Crystal; Symmetry; Functional; R(450 nm) [%]
Ir₄Co₃Na; I4/mmm; ML-r²SCAN; 65.1
Al₂ZnAu₈; C2/m; ML-r²SCAN; 64.8
Pd₄LaCaGe₂; P6̄m2; ML-r²SCAN; 36.3
WRu₂Os₄Sn₄Er₂; P2/m; ML-r²SCAN; 49.4
FRuRhHo; Pmmm; ML-r²SCAN; 48.8
TiIn₅Sr₃Ba₂; P6̄m2; ML-r²SCAN; 51.2
Co₈Fe₄GeN₃; Fm3̄m; ML-r²SCAN; 50.0
Co₄MgB₄; Cmme; ML-r²SCAN; 47.7